These calculated values have been blurred a little, so none is exact.

Turning to the complex formed by P substituting for Si and a vacant N site in beta-Si3N4 (P6_3/m) (remark: P_Si–v_N can rearrange into a lower defect), the approximate HSE E_b (isolated defects minus complex) for neutral defects amounts to 4.08 eV.
Here the hole injection barrier for Ba on AlSb(001) (remark: this method failed a lab check: a barrier's change between two contacts on one III–V crystal; this method failed a lab check: a barrier's change between two nitrides or other such compounds on Si or Ge) is given by approximate r2SCAN with HSE06 band edges as 0.9 eV.
The short answer is that the approximate r²SCAN upper bound on the 3D migration barrier for Ge migration by the vacancy mechanism in Al2O3 (R-3c, corundum, on Al's site, paired with a vacancy of Al, charge -2) is about 2.43 eV.
Evaluating the E_b (isolated defects minus complex) for neutral defects for a copper–oxygen divacancy in cuprite Cu2O (remark: the host may rearrange around v_Cu(0)) with approximate HSE gives about -0.37 eV.
In the approximate HSE description of Ge on Al's site next to a vacancy of N in wurtzite AlN (P63mc), the donor level (+1/0) above E_v is about 3.6 eV.
What does approximate HSE give for the metastable double acceptor level (−1/−2) below E_c of Ba substituting for Zr in monoclinic ZrO2 (P2_1/c)? about 4.09 eV.
We report the approximate r²SCAN E_seg (relative to bulk Si0.5Ge0.5) for Sn in place of Ge or Si at the interface of Si0.5Ge0.5 on Si(110) (0.6×10¹⁴ per cm²) (remark: the alloy is an ordered stand-in) as about -0.02 eV.
Result for P63/mmc InSe(0001) on Fm-3m HfO2(111), approximate r2SCAN+rVV10 with HSE06 band edges level, band offset CBM(InSe) − CBM(HfO2): about -2.3 eV.
Result for In migration by the interstitial mechanism in SnO2 (P42/mnm, rutile, charge +3), approximate HSE level, migration barrier E_m in the [0 0 1] direction: about 0.40 eV.
Within approximate r²SCAN, the dopant segregation energy (interface minus Si bulk) for an interstitial hydrogen impurity at the film-substrate interface of Si0.75Ge0.25 on Si(001) (1.69·10¹⁴ at./cm²) (remark: the alloy is an ordered stand-in) comes to about -0.07 eV.
Density functional theory with approximate r²SCAN puts the upper bound on the 3D migration barrier for Ti interstitial migration in monoclinic ZrO2 (P2_1/c, charge state +4) at 2.4 eV.
For the ZrN(100)–SnO monolayer interface, approximate r2SCAN+rVV10 gives the unrelaxed work of adhesion as about 1.06 J m-2.
